Output of a DFT surrogate (not first-principles results).

We ran an ML model of a dielectric-dependent hybrid+SOC on the interface of lanthanum indate with BaZr<sub>0.5</sub>Sn<sub>0.5</sub>O<sub>3</sub> on a (001) BiYO<sub>3</sub> substrate (remark: this method failed a lab check) and found that its VBO (first layer − the second layer) is 0.57 eV.